Machine-learning estimates, not calculations

According to ML-HSE06, the H interstitial paired with K at an interstitial site at nearest-neighbour distance in monoclinic HfO2 (P21/c) has a stabilization energy of the pair in H_i(-1) + K_i(+1) → H_i–K_i(0) of 0.54 eV. At the ML-predicted HSE06 level, a Li_i interstitial beside Be in place of one Si atom in 4H-SiC (remark: shallow levels aren't counted) shows a (0/-1) level measured from the valence band maximum of 0.49 eV. At the ML-predicted HSE06 level, the 1NN complex of an interstitial Fe atom with substitutional Cu on the Al site in sapphire (Al2O3) shows a binding energy (positive if they attract) (Cu_Al(-1) + Fe_i(+3) → Cu_Al–Fe_i(+2)) of 2.24 eV. At the ML-predicted HSE06 level, Ga at a site normally held by Si in the first coordination shell of Pd on the Si sublattice in diamond cubic Si (Fd-3m) shows a binding energy (positive if they attract) (Ga_Si(-1) + Pd_Si(+1) → Ga_Si–Pd_Si(0)) of 0.8 eV. According to ML-HSE06, a complex of one N atom in place of a host O atom and N at an interstitial site at nearest-neighbour separation in β-Ga2O3 (C2/m) has a neutral-state association energy of 1.61 eV. According to ML-HSE06, Li on Ga's site next to interstitial N in wurtzite GaN (remark: shallow levels aren't counted) has a ε(0/-1) − E_V of 1.58 eV.